Approximate values from a learned model for known or invented materials (not first-principles results)

Ti alloyed with Na (T = 900 K) | ML-DFT-r2SCAN | free energy of solute segregation to grain boundaries -0.25 eV
S in Ti at 400 K | ML-DFT-r2SCAN | free energy of solute segregation to grain boundaries -0.52 eV
Rh alloyed with Zr (T = 650 K) | ML-DFT-r2SCAN | free energy of solute segregation to grain boundaries -0.55 eV
Rh alloyed with Pb (T = 600 K) | ML-DFT-r2SCAN | free energy of solute segregation to grain boundaries -0.88 eV
Al alloyed with La (T = 500 K) | ML-DFT-r2SCAN | free energy of solute segregation to grain boundaries -1.82 eV
Ti alloyed with Tc (T = 550 K) | ML-DFT-r2SCAN | free energy of solute segregation to grain boundaries -0.44 eV
Al alloyed with B (T = 450 K) | ML-DFT-r2SCAN | free energy of solute segregation to grain boundaries -0.86 eV
Ta alloyed with Te (T = 450 K) | ML-DFT-r2SCAN | free energy of solute segregation to grain boundaries -0.97 eV
Pd alloyed with In (T = 700 K) | ML-DFT-r2SCAN | free energy of solute segregation to grain boundaries -0.10 eV
Ta alloyed with S (T = 900 K) | ML-DFT-r2SCAN | free energy of solute segregation to grain boundaries -2.29 eV
Pd alloyed with Ru (T = 600 K) | ML-DFT-r2SCAN | free energy of solute segregation to grain boundaries -0.16 eV
Co alloyed with K (T = 700 K) | ML-DFT-r2SCAN | free energy of solute segregation to grain boundaries -1.86 eV